Machine-learning estimates, not calculations

ML-predicted HSE06 hybrid DFT run on aluminum nitride, Be–C complex (Be_Al–C_Al) finished: complex binding energy (positive if bound) for Be_Al^{-} + C_Al^{-} → (Be_Al–C_Al)^{2-} = 0 eV
surrogate HSE06 hybrid DFT run on sapphire (aluminum oxide), Be–W complex (Be_Al–W_Al) finished: complex binding energy (positive if bound) for Be_Al^{-} + W_Al^{2-} → (Be_Al–W_Al)^{3-} = -0.62 eV
surrogate HSE06 hybrid DFT run on c-indium(III) oxide, Li–Zn complex (Li_In–Zn_In) (remark: shallow levels aren't counted) finished: donor ionization energy (+/0) = 1.95 eV
surrogate HSE06 hybrid DFT run on β-gallium(III) oxide, Li–vacancy complex (Li_Ga–Va_Ga) finished: complex binding energy (positive if bound) for Li_Ga^{2-} + Va_Ga^{+} → (Li_Ga–Va_Ga)^{-} = 1.05 eV
estimated r2SCAN meta-GGA run on silicon carbide in P63mc, Mn_i migration, 4H, +2 charge state finished: migration barrier = 2.91 eV
ML-HSE06 hybrid DFT run on α-quartz SiO2 in P3221, Al on Si's site next to Zn on Si's site finished: complex binding energy (positive if bound) for Al_Si^{-} + Zn_Si^{-} → (Al_Si–Zn_Si)^{2-} = -0.3 eV
surrogate HSE06 hybrid DFT run on beta-silicon nitride, Ag–Si complex (Ag_Si–Si_N) finished: complex binding energy (positive if bound) for Ag_Si^{0} + Si_N^{2+} → (Ag_Si–Si_N)^{2+} = 6.59 eV
estimated HSE06 hybrid DFT run on monoclinic hafnia in P21/c, Lu–Mo complex (Lu_Hf–Mo_Hf) finished: complex binding energy (positive if bound) for Lu_Hf^{-} + Mo_Hf^{-} → (Lu_Hf–Mo_Hf)^{2-} = -0.21 eV